Surrogate-model predictions

ML-predicted HSE06 predicts that the Lu_Hf-Re_Hf pair in monoclinic HfO2 has an association energy for Lu_Hf(-1) + Re_Hf(-2) → Lu_Hf–Re_Hf(-3) of -0.42 eV.
ML-predicted HSE06 gives the H_i-O_i complex in wurtzite GaN (P63mc) a complex binding energy, H_i(+1) + O_i(-2) → H_i–O_i(-1) of 2.1 eV.
ML-HSE06 predicts that the first-neighbour pair formed by Se occupying one C site and N at an interstitial site in 3C-SiC (F-43m) has an energy lowering upon pairing, Se_C(+2) + N_i(+1) → Se_C–N_i(+3) of -1.56 eV.